Estimates from a network trained on simulations for known or invented materials (not first-principles results)

| Formula | Symmetry | System | Theory | Remark | Result |
|---|---|---|---|---|---|
| CaNd2Al2O7 | P21 | Na_Ca | ML-r2SCAN with HSE06 band edges | further charges may be stable; 4f levels left out | transition level above valence band (0/-1) 1.09 eV |
| Ti | Im-3m | dilute Mg solute | ML-DFT-r2SCAN | - | heat of solution from its element 0.58 eV |
| Mg2ZnNiO4 | P2/m | (001) surface | ML-DFT-r2SCAN | - | ionization energy 4.90 eV |
| Mo2Ni3Ge | R-3m | - | ML-r2SCAN+rVV10 | - | formation energy -0.17 eV/atom |
| TlYS2 | P-3m1 | - | ML-r2SCAN+rVV10, without spin-orbit coupling, averaged at 300 K, over all directions | - | mean hole mass 0.36 mₑ |
| InBi6Mo2AtO16 | C2/c | - | ML-DFT-HSE06 | - | electronic permittivity 5.68 |
| Ba6V10Ga11N2 | P-6m2 | - | ML-DFT-r2SCAN | - | phonon-limited resistivity at 300 K 170 μΩ cm |
| Hf4ZrN6 | Cmcm | - | ML-DFT-HSE06 | - | predicted band gap 0.00 eV |
| NiZn2Al6 | P-62m | (11-21) surface | ML-DFT-r2SCAN | - | surface energy 1.06 J/m2 |
| HfMn6Cr2S13 | C2/m | - | ML-optB86b-vdW | - | predicted band gap 0.00 eV |
| monolayer BiOBr on Ti3C2Cl2 | - | - | ML-r2SCAN+rVV10 | - | unrelaxed work of separation 0.22 J/m² |
| Ba2MgO3 | C2/c | - | ML-r2SCAN0 | - | static dielectric constant 16.4 |
| Fe5Nb2O9 | I4/mmm | - | ML-DFT-r2SCAN | - | shear modulus 55 GPa |
| LaMgGa | Pnma | (210) surface | ML-DFT-r2SCAN | - | surface energy 0.94 J/m2 |
| LiSnF6 | R-3 | - | ML-DFT-HSE06 | - | electronic permittivity 2.14 |
| Cu2ScGaO4 | P-3m1 | Si on Ga's site, in the growth that favours it most | ML-r2SCAN with HSE06 band edges | further charges may be stable | formation energy with Fermi level in mid gap 2.27 eV |
| CuPd(110) on NaF(001) (rock salt structure) | - | - | ML-r2SCAN+rVV10 | this method failed a lab check | work of separation 0.46 J/m² |
| MgAg2Ti4 | Imm2 | - | ML-DFT-r2SCAN | - | predicted band gap 0.00 eV |
| LiB(OH)4 (2L) | - | - | ML-r2SCAN+rVV10 | this method failed a lab check | work of separation 0.574 J/m² |
| RbSnSb | R3m | at 300 K | ML-r2SCAN+rVV10 | - | isotopically pure lattice thermal conductivity 2.32 W/(m K) |
| LuInO3 | P63/mmc | - | ML-DFT-HSE06 | - | electronic permittivity 3.82 |
| LuBr2 | Fm-3m | - | ML-DFT-r2SCAN | - | phonon-limited resistivity at 300 K 95 μΩ cm |
| EuNiIn2 | Cmcm | - | ML-DFT-r2SCAN | - | formation energy -0.48 eV/atom |
| amorphous Ge36Sb15Se31S18 | - | - | ML-r2SCAN with HSE06's shift | a learned potential made the glass; this method failed a lab check | predicted Tauc gap 0.86 eV |
| amorphous Si76Ge14Zr10 oxide | - | - | ML-r2SCAN+rVV10 | a learned potential made the glass | density 2.65 g/cm³ |
| Ag | R-3m | dilute Al solute | ML-r2SCAN+rVV10 | - | heat of solution from its element -0.13 eV |
| CsKBeBr4 | P21/m | - | ML-r2SCAN+rVV10 | - | hole mass 1.62 m_e |
| Zn2RhIr3 | R-3m | (11-26) surface | ML-DFT-r2SCAN | - | work function 4.90 eV |
| Ca5Ta2Zn4CdO15 | Cmc21 | (100) surface, from the bulk band edges | ML-DFT-HSE06 | - | ionization energy 6.34 eV |
| Dy2NiTiO6 | P21/c | - | ML-r2SCAN+U | - | hole mass 4.3 m_e |
| TaS2(0001) contact to InP(110) | - | - | ML-r2SCAN+rVV10 with HSE06 band edges | this method failed a lab check | electron barrier 0.87 eV |
| BaSr2In6Ge3N12 | P2/m | - | ML-DFT-r2SCAN | without LO-TO splitting | highest zone-center phonon frequency 774 cm-1 |